According to ML-HSE06, aluminum at the silicon position in H$_{2}$P$_{6}$Si$_{3}$Sn (Pmna, #53) (remark: further charges may be stable) has a (0/−) level relative to the valence band maximum of 0.30 eV.
According to ML-r²SCAN and r²SCAN+rVV10, Ca$_{11}$InSb$_{9}$ (Iba2, #45) has an ε$_{s}$ of 21.7.
At the ML-r²SCAN+rVV10 level, CdClLiTe (I2$_{1}$2$_{1}$2$_{1}$, #24) shows a formation enthalpy of -1.17 eV per atom.
According to ML-r²SCAN+rVV10, Hf$_{5}$O$_{16}$PuSc$_{2}$Ti$_{2}$ (C2/m, #12) has a K$_{0}$ of 181 GPa.
According to ML-r²SCAN+rVV10 with HSE06 band edges, ZnTe(110) contacted by TiAl(101) (remark: this method failed a lab check) has an E$_{c}$ − E$_{F}$ at the interface of 0.76 eV.
At the ML model of the study of adsorption in HSE06 (starting from r²SCAN's structures) level, a (121)-oriented surface of Co$_{4}$Fe (I4/m, #87) shows a HSE06 ΔE$_{ads}$(Cl) of -1.38 eV.
At the ML-PBEsol level, Zr3Co4Sn (R-3m) shows an estimated band gap of 0.00 eV.
At the ML-r²SCAN+rVV10 level, a-Zr$_{30.5}$Bi$_{3.4}$O$_{66.1}$ (remark: a learned potential made the glass) shows a material density of 5.89 g/cm^3.
According to ML-r²SCAN+rVV10, ZnAl$_{2}$S$_{4}$(110) with a Cu(100) overlayer (remark: this method failed a lab check) has an ideal work of separation (W$_{sep}$) of 1.16 J m-2.
According to ML-r2SCAN, the (111) surface of Fe4Hg5Sb (Cmmm) has a surface energy σ of 0.52 J m-2.
At the ML-r2SCAN level, a-AgSrSe (atomic ratio Ag:Sr:Se = 53:20:27) (remark: a learned potential made the glass) shows a zero-frequency dielectric constant of 18.1.
According to ML-r2SCAN, a-CoSiB (atomic ratio Co:Si:B = 50:38:12) (remark: a learned potential made the glass) has an E$_{form}$ of -0.19 eV per atom.
According to ML-r2SCAN, the interface between crystalline HfN and amorphous SiO$_{2}$ (remark: a learned potential made the glass) has a W$_{sep}$ (unrelaxed) of 0.72 J m-2.
At the ML-HSE06 on a learned potential's paths level, interstitial beryllium (Be$_{i}$) diffusion in Be$_{4}$LiP$_{3}$ (R-3m, #166) (ion charge: 2, path: the easiest) shows a migration barrier of 0.51 eV.
At the ML-HSE06 level, fluorine at the oxygen position in LaO$_{4}$Ta (C2/c, #15) (remark: further charges may be stable) shows a (+/0) level relative to the valence band maximum of 4.66 eV.
At the ML-r2SCAN level, Cl in hcp Co at 600 K shows a grain-boundary segregation free energy ΔG$_{seg}$ of -1.11 eV.
At the ML-r2SCAN level, a (100)-oriented surface of Mg$_{47}$RhSc$_{16}$ (Cm, #8) shows a surface energy σ of 0.97 J m-2.
At the ML-r²SCAN+rVV10 with HSE06 band edges level, the PdBi$_{2}$/1L-BiOBr contact (remark: this method failed a lab check) shows an E$_{c}$ − E$_{F}$ at the interface of -0.44 eV.
According to ML-r2SCAN, AlAuFeZr (P6$_{3}$mc, #186) has a formation enthalpy of -0.39 eV per atom.
According to ML-r²SCAN+rVV10 with HSE06 band edges, BeSe(110) with a cubic C(100) overlayer has a band offset VBM(film) − VBM(substrate) of 0.71 eV.
According to ML-r²SCAN+rVV10 with HSE06 band edges, tin at the antimony position in K$_{3}$Sb (Fm-3m, #225) (in the growth that favours it most) (remark: further charges may be stable) has a formation energy with the Fermi level at midgap of 0.43 eV.
According to ML-r²SCAN+rVV10, AlInP$_{2}$(100) [zincblende (110)] with a CaGa$_{4}$O$_{7}$(20-1) overlayer (remark: this method failed a lab check) has an ideal work of separation (W$_{sep}$) of 1.52 J m-2.
According to an ML model of the study of adsorption in HSE06+D4 (starting from r²SCAN's structures), a (103)-oriented surface of NbRh$_{3}$Si$_{2}$ (P4/mmm, #123) has an E$_{ads}$(S) from HSE06+D4 of -2.95 eV.
According to ML-PBEsol + SOC, AgLa$_{3}$Ru (Cmcm, #63) has a resistivity ρ at 300 K of 107 μΩ·cm.